Properties predicted by machine learning for known or invented materials (not first-principles results)

formula; space group; system; method; result
InCu2Dy2; P4/mbm; -; ML-DFT-r2SCAN; imaginary dielectric function ε_2 (interband only) at 5 eV 6.34
CsCaN9; C2/c; -; ML-DFT-r2SCAN; ∂E_g/∂p -3 meV/GPa
RhMn3As4; P2/m; -; ML-DFT-r2SCAN; −ε′/ε″ (633 nm) 0.21
BaSr2CaTi2O8; P-1; -; ML-DFT-r2SCAN; first moment of the normalized phonon density of states 314 cm^-1
Ga6B2Mo3SeO24; R-3; -; ML-DFT-r2SCAN; cohesive energy per atom with spin-orbit coupling (SOC) 5.19 eV/atom
Nb3LaO9; C2/m; -; ML-DFT-r2SCAN; cohesive energy per atom with spin-orbit coupling (SOC) 6.87 eV/atom
SnB2O4; C2/c; -; ML-r2SCAN+rVV10; highest LO phonon frequency at Γ 1234 cm^-1
Sn3Ga5; Cmcm; -; ML-DFT-r2SCAN; imaginary dielectric function ε_2 (interband only) at 5 eV 2.41
Sr2AuRhO6; C2/m; at 300 K; ML-DFT-r2SCAN; lattice thermal diffusivity 2.73 mm²/s
Pd2Cu4Ga3MgHo2; P63/mmc; -; ML-DFT-r2SCAN; root mean square (RMS) electron velocity on the Fermi surface 5.98 ×10⁵ m/s
YNbAl; P63/mmc; -; ML-DFT-r2SCAN; elastic constant C13 49 GPa
MnVGe2; P-3m1; -; ML-DFT-r2SCAN; total magnetic moment per atom 0.053 μB per atom